{"compound": "Ba2MnAsTe5", "space_group": "I4/mmm, #139", "method": "ML-r2SCAN+rVV10", "plasma frequency [eV]": 3.41}
{"compound": "Ru", "space_group": "P63/mmc", "system": "dilute Ta solute", "method": "ML-r²SCAN", "heat of solution from its element [eV]": -0.71}
{"compound": "NiAl(110) on corundum-type In2O3(11−20)", "method": "ML-r2SCAN+rVV10", "remark": "this method failed a lab check", "work of separation [J/m²]": 1.98}
{"compound": "melt-quenched amorphous hafnium calcium oxynitride (Ca/(Hf+Ca) = 0.04, N/(N+O) = 0.07)", "method": "ML-r²SCAN", "remark": "a learned potential made the glass", "static dielectric constant": 19.8}
{"compound": "MoV on Al2O3", "method": "ML-r²SCAN", "remark": "a learned potential made the glass; this method failed a lab check", "effective work function [eV]": 3.94}
{"compound": "Fe2Ge2S7", "space_group": "C2/m, #12", "system": "(111) surface plane", "method": "ML-r2SCAN+U", "surface energy [J/m²]": 0.26}
{"compound": "CaMgO2", "space_group": "Cmc21, #36", "method": "ML-r2SCAN+U", "estimated band gap [eV]": 4.07}
{"compound": "melt-quenched amorphous As0.55Se0.45", "method": "ML-r2SCAN+D3", "remark": "a learned potential made the glass", "formation energy [eV/atom]": 0.02}
{"compound": "Zn3Si2Ge3P8", "space_group": "P-42c, #112", "method": "ML-r²SCAN", "formation energy [eV per atom]": -0.24}
{"compound": "SrNbAl3O8", "space_group": "I41md, #109", "method": "ML-r²SCAN", "static dielectric constant": 13.0}
{"compound": "Pd2SiO4", "space_group": "Pnma", "method": "ML-r2SCAN+U and HSE06", "electronic permittivity": 4.57}
{"compound": "SrTeS3", "space_group": "Pna21", "system": "interstitial Sr, in the growth that favours it most", "method": "ML-r2SCAN with HSE06 band edges", "remark": "further charges may be stable", "formation energy with Fermi level in mid gap [eV]": 2.82}
{"compound": "Au2S5 in bilayer form", "method": "ML-r2SCAN+rVV10", "remark": "this method failed a lab check", "work of separation [J/m²]": 0.315}
{"compound": "monolayer GeS on TiTe2", "method": "ML-r2SCAN+rVV10", "unrelaxed work of separation [J/m²]": 0.30}
{"compound": "Bi2TeSe2", "space_group": "R-3m, #166", "system": "Sn_Bi center", "method": "ML-DD-RSH-CAM", "remark": "further charges may be stable", "transition level above valence band (0/-1) [eV]": 0.36}
{"compound": "GaAs/Al0.9375Ga0.0625As0.75Sb0.25 on InP(001)", "method": "ML-HSE06+SOC", "remark": "this method failed a lab check", "electron barrier from the first layer into the second [eV]": 0.49}